Estimated by a model fitted to DFT

Within ML-predicted r²SCAN+rVV10, orthorhombic Y₃Ge₅(011) with a cubic FeNi₃(100) overlayer is found to have a work of interfacial separation of 3.55 J/m^2.

hexagonal NdGa₂(0001) with a rhombohedral Y₂C(0001) overlayer was studied in ML-predicted r²SCAN+rVV10, where its work of interfacial separation equals 2.49 J/m^2.

Fm-3m DyH2(110) on Pm-3m Sc3InN(110) was studied in ML-predicted r²SCAN+rVV10, where its work of interfacial separation equals 1.66 J/m^2.

half-Heusler YNiSb(100) with a hexagonal Tc(10-10) overlayer was studied in ML-predicted r²SCAN+rVV10 (remark: this method failed a lab check: work of separation), where its work of interfacial separation equals 2.79 J/m^2.

cubic Fe(110) with a CrB-type NiB(111) overlayer was studied in ML-predicted r²SCAN+rVV10, where its work of interfacial separation equals 4.73 J/m^2.

Within ML-predicted r²SCAN+rVV10, eulytite-type Bi₄Ge₃O₁₂(100) with a cubic Ba₃SnO(100) overlayer (remark: this method failed a lab check: work of separation) is found to have a work of interfacial separation of 2.09 J/m^2.

Fm-3m KF(100) on Fm-3m MnS(100) was studied in ML-predicted r²SCAN+rVV10, where its work of interfacial separation equals 0.7 J/m^2.

cubic Ge(100) with a cubic SrZrO₃(110) overlayer was studied in ML-predicted r²SCAN+rVV10, where its work of interfacial separation equals 1.13 J/m^2.

Within ML-predicted r²SCAN+rVV10, L21 Co₂FeAl(111) with a cubic LaPb₃(111) overlayer is found to have a work of interfacial separation of 2.49 J/m^2.

Within ML-predicted r²SCAN+rVV10, orthorhombic CaSc₂O₄(001) with a cubic TiC(100) overlayer (remark: this method failed a lab check: work of separation) is found to have a work of interfacial separation of 1.56 J/m^2.

fcc Rh(110) with a tetragonal Y₂BiO₂(101) overlayer was studied in ML-predicted r²SCAN+rVV10, where its work of interfacial separation equals 2.48 J/m^2.

Rh(111) deposited on B-terminated ReB₂(0001) was studied in ML-predicted r²SCAN+rVV10 (remark: this method has passed no lab check, and failed one on pairs that react), where its work of separation (WoS) equals 4.05 J/m^2.

Within ML-predicted r²SCAN+rVV10, cubic YPd₃(111) with a monoclinic HfTe₃(001) overlayer is found to have a work of interfacial separation of 1.51 J/m^2.

Within ML-predicted r²SCAN+rVV10, tetragonal Ba₂CaWO₆(110) with a tetragonal Cu₂ZnSiTe₄(001) overlayer is found to have a work of interfacial separation of 1.03 J/m^2.

Within ML-predicted r²SCAN+rVV10, Pm-3m LiTl(111) on Pnma IrSi(101) is found to have a work of interfacial separation of 1.93 J/m^2.

orthorhombic YSi(111) with an α-Al(100) overlayer was studied in ML-predicted r²SCAN+rVV10, where its work of interfacial separation equals 1.9 J/m^2.

Within ML-predicted r²SCAN+rVV10, tetragonal Ba₄As₂O(110) with a rhombohedral Sb₂Te₃(0001) overlayer is found to have a work of interfacial separation of 0.43 J/m^2.

I4/mcm Co2B(101) on P42/ncm AuI(001) was studied in ML-predicted r²SCAN+rVV10 (remark: this method failed a lab check: work of separation), where its work of interfacial separation equals 0.75 J/m^2.

trigonal CaMg₂N₂(0001) with a cubic BN(110) overlayer was studied in ML-predicted r²SCAN+rVV10, where its work of interfacial separation equals 0.9 J/m^2.

Cd(0001) deposited on C49-type TiSi₂(010) was studied in ML-predicted r²SCAN+rVV10 (remark: this method has passed no lab check, and failed one on pairs that react), where its work of separation (WoS) equals 1.46 J/m^2.

trigonal ZrSe₂(0001) with an α-Po(100) overlayer was studied in ML-predicted r²SCAN+rVV10 (remark: this method failed a lab check: work of separation), where its work of interfacial separation equals 0.45 J/m^2.

Within ML-predicted r²SCAN+rVV10, B2 TiTc(100) with a tetragonal Cr₅B₃(112) overlayer is found to have a work of interfacial separation of 5.74 J/m^2.

orthorhombic AlO₂H(100) with a hexagonal Ru₂B₃(10-12) overlayer was studied in ML-predicted r²SCAN+rVV10 (remark: this method failed a lab check: work of separation), where its work of interfacial separation equals 1.03 J/m^2.

fcc Cu(111) with a cubic BaNbO₃(100) overlayer was studied in ML-predicted r²SCAN+rVV10, where its work of interfacial separation equals 1.44 J/m^2.

Within ML-predicted r²SCAN+rVV10, Fd-3m LaRu2(111) on C2/c Y2MoO6(110) (remark: this method failed a lab check: work of separation) is found to have a work of interfacial separation of 1.88 J/m^2.

Im-3m W(111) on R-3c Ga2O3(0001) was studied in ML-predicted r²SCAN+rVV10 (remark: this method failed a lab check: work of separation), where its work of interfacial separation equals 2.54 J/m^2.

rhombohedral LaAlO₃(11-20) with a cubic ZrMo₂(110) overlayer was studied in ML-predicted r²SCAN+rVV10 (remark: this method failed a lab check: work of separation), where its work of interfacial separation equals 2.44 J/m^2.

Within ML-predicted r²SCAN+rVV10, cubic GaAs(100) with a cubic ScAl₃(100) overlayer (remark: this method failed a lab check: work of separation) is found to have a work of interfacial separation of 1.74 J/m^2.

rhombohedral BiFeO₃(11-20) with a tetragonal Sm₂O₂Te(103) overlayer was studied in ML-predicted r²SCAN+rVV10, where its work of interfacial separation equals 1.41 J/m^2.

Within ML-predicted r²SCAN+rVV10, hexagonal Nb₃S₄(10-10) with a tetragonal Nb₃Si₂(100) overlayer is found to have a work of interfacial separation of 2.99 J/m^2.

I4/m Hf5Te4(100) on P63/mmc V2GaC(0001) was studied in ML-predicted r²SCAN+rVV10, where its work of interfacial separation equals 2.1 J/m^2.

face-centered cubic Ag(111) with a CaCu5-type YCo₅(10-10) overlayer was studied in ML-predicted r²SCAN+rVV10, where its work of interfacial separation equals 2.56 J/m^2.